Approximate values from a learned model for real and hypothetical materials

ML-r2SCAN with HSE06 band edges run on trigonal GdLi₃P₂ (P-3m1), H interstitial defect (Hᵢ), growth conditions most conducive to defect formation (remark: further charges may be stable) finished: defect formation energy at mid-gap = 1.16 eV
ML-r2SCAN with HSE06 band edges run on monoclinic Y₃ONS₂ (C2/m), Zr substituting for Y (ZrY), growth conditions most conducive to defect formation (remark: further charges may be stable) finished: defect formation energy at mid-gap = -0.21 eV
ML-r2SCAN with HSE06 band edges run on orthorhombic LiK₂AsO₄ (Pbca), As-on-Li antisite (AsLi), growth conditions most conducive to defect formation (remark: further charges may be stable) finished: defect formation energy at mid-gap = 1.97 eV
ML-r2SCAN with HSE06 band edges run on orthorhombic calcium indium sulfide (CaIn₂S₄) (Cccm), vanadium substituting for In, growth conditions most conducive to defect formation (remark: further charges may be stable) finished: defect formation energy at mid-gap = 0.77 eV
ML-r2SCAN with HSE06 band edges run on tetragonal Pt₂La₂O₅ (P4₂/m), F substituting for O (FO), growth conditions most conducive to defect formation (remark: further charges may be stable) finished: defect formation energy at mid-gap = 1.49 eV
an ML model of the study of a defect (r2SCAN, against HSE06's band edges) run on SiC (P63mc), Cr on Si's site (remark: further charges may be stable) finished: defect formation energy E_f (EF at midgap, most favorable chemical potentials) = 1.87 eV
ML-r2SCAN with HSE06 band edges run on tetragonal Ga₂MgSiP₄ (I-42m), P vacancy (VP), growth conditions most conducive to defect formation (remark: further charges may be stable) finished: defect formation energy at mid-gap = 2.74 eV
an ML model of the study of a defect (r2SCAN+rVV10, against HSE06's band edges) run on MgHgSeS (R3m), V on Mg's site (remark: further charges may be stable) finished: defect formation energy E_f (EF at midgap, most favorable chemical potentials) = 0.89 eV